Machine-learning estimates, not calculations

Formula, Method, Remark, Work of separation (WoS) [J m-2]
Be(0001) on MoN(10−10) (δ-MoN structure), ML-estimated r2SCAN+rVV10, "this method has passed no lab check, and failed one on pairs that react", 2.66